Estimated by a model fitted to DFT

Calculations on Sr₂ZnN₂ (110) covered by AlInN₂ (010) [wurtzite (10-10)] with ML-r²SCAN+rVV10 yield a work of separation of 1.31 J/m².
Calculations on PbS (100) covered by RuO₂ (100) with ML-r²SCAN+rVV10 (remark: this method failed a lab check: work of separation) yield a work of separation of 0.58 J/m².